formula	symmetry	theory	predicted E_g^dir (with SOC) [eV]
orthorhombic ordered MgAs0.5P0.5	P2_12_12_1, no. 19	ML-r²SCAN	1.23